ML-r2SCAN meta-GGA gives a-Ge₀.₉₁Al₀.₀₉O₁.₉₅₅ (remark: a learned potential made the glass) a formation energy of -2.2 eV atom⁻¹.
ML-r2SCAN meta-GGA predicts that the (01-12) surface of Pd2CuAl4 [R-3m] has a surface energy σ of 1.4 J/m2.
ML-r2SCAN+rVV10 predicts that a-HfO₂-ZrO₂-Ta₂O₅-Al₂O₃ (22.1 mol% ZrO₂, 3.2 mol% Ta₂O₅ and 2.1 mol% Al₂O₃, balance HfO₂) (remark: a learned potential made the glass) has an elastic modulus of 146 GPa.
ML-r2SCAN meta-GGA gives Fe₆Pd₅Au [Immm, no. 71] a Drude plasma energy ħΩ_p of 6.3 eV.
ML-r2SCAN+rVV10 with HSE06 band edges predicts that P63mc AlN(10-10) on Cmcm CaAg4S3(011) has a valence band offset of AlN with respect to CaAg₄S₃ of -1.4 eV.
ML-r2SCAN+rVV10 with HSE06 band edges gives Cu(001)/fluorite-type ThO₂(110) an electron barrier height of 3.0 eV.
ML-r2SCAN+rVV10 gives BaNi₅Sb₃ [Cmcm, no. 63] a B0 of 109 GPa.
ML-r2SCAN+U gives CoSb₃(PO₄)₆ [P1, no. 1] (remark: without LO-TO splitting) a maximum zone-center phonon frequency (no LO-TO splitting) of 1260 1/cm.